# Predictions of a model fitted to DFT for materials that may not exist

When tetragonal Sn2ZnBaAs4 (space group I-4) is calculated with ML-HSE06 hybrid DFT, the magnetization M is 0.000 μ_B/atom.
We ran ML-r2SCAN+U on Ti2WO6 (space group Pnma) and found that its bulk modulus is 222 GPa.
When the (100) surface of Tm2Co3Ga9 (space group Cmcm) is calculated with ML-r2SCAN meta-GGA, the scalar surface stress ½ Tr f (positive if tensile) is 1.82 N/m.
We ran ML-vdW-DF-cx on In4S3 (space group R-3m) and found that its average volume per atom is 24.3 Å3/atom.
We ran ML-r2SCAN+U shifted to the HSE06 gap on monoclinic Ag4Cr3Rb2O12 (space group Pm) and found that its optical absorption edge at 10 μm⁻¹ (direct transitions only) is 2.82 eV.
We ran ML-r2SCAN meta-GGA on hexagonal W2Ru (space group P6_422) and found that its ħω of the lowest plasmon is 12.9 eV.
We ran ML-r2SCAN+rVV10 and r2SCAN on KAl7Te12 (space group I-42d) and found that its Fröhlich coupling constant α for holes is 1.46.
When monoclinic PuBiRb2Te4 (space group P2/m) is calculated with ML-r2SCAN+rVV10, the hole DOS mass m_dh is 4.8 mₑ.
We ran ML-r2SCAN+rVV10 shifted to the HSE06 gap on rhombohedral PbY3Tl3S8 (space group R-3m) and found that its ideal solar cell efficiency for a 0.5 μm thick absorber with direct absorption only is 12.3 %.
We ran ML-r2SCAN shifted to the HSE06 gap on LiTiF6 (space group I4/mmm) and found that its refractive index n (λ = 589 nm) is 1.60.
We ran ML-r2SCAN+rVV10 shifted to the HSE06 gap on monoclinic HfO10N2H10Cl4 (space group C2/m) and found that its optical absorption edge at 10 μm⁻¹ (direct transitions only) is 6.07 eV.
When tetragonal SrP2S2 (space group I4_1/amd) is calculated with ML-r2SCAN meta-GGA, the hole effective mass along [001] is 2.41 mₑ.
We ran ML-HSE06 hybrid DFT on trigonal In4K2O7 (space group P-31m) and found that its predicted minimum direct band gap is 3.22 eV.
We ran ML-r2SCAN meta-GGA on tetragonal PdScLa (space group P4/nmm) and found that its bare Drude plasma energy is 4.15 eV.
We ran ML-r2SCAN+U shifted to the HSE06 gap on rhombohedral GaBi2RuO6 (space group R3) and found that its optical absorption edge at 1 μm⁻¹ (direct transitions only) is 1.88 eV.
When triclinic WLiMg2O6 (space group P1) is calculated with ML-r2SCAN+U and HSE06, the highest polar LO phonon frequency is 861 cm^-1.